Surrogate-model predictions

formula & functional & separation work [J m-2] \\
\hline
tetragonal AgAuF₄ (110) on a cubic SrTiO₃ (110) substrate & surrogate r2SCAN+rVV10 & 0.65 \\